Estimated by a model fitted to DFT

Crystal, Space group, System, Theory, Migration barrier [eV]
InP, F-43m, "Lu migration by the vacancy mechanism, zinc-blende, on In's site, paired with a vacancy of In, charge -3", estimated r2SCAN, 1.74
bcc elemental tantalum, -, V_Ta-mediated Ba_Ta diffusion, ML-predicted r2SCAN, 1.44
zinc-blende ZnSe, -, "migration of the S interstitial, 2- charge state", ML-r2SCAN, 1.22
zinc-blende aluminium arsenide, -, "migration of the Pd interstitial, neutral charge state", ML-estimated HSE06, 0.37
bcc molybdenum, -, V_Mo-mediated B_Mo diffusion, surrogate r2SCAN, 1.38
tetragonal zirconium(IV) oxide, -, "migration of the S interstitial, 2- charge state", ML-estimated HSE06, 1.23
CaF2, Fm-3m, "S migration by the interstitial mechanism, fluorite-type, charge -2", ML-r2SCAN, 1.1
wurtzite beryllium monoxide, -, "migration of the In interstitial, 1+ charge state", ML-predicted HSE06, 1.08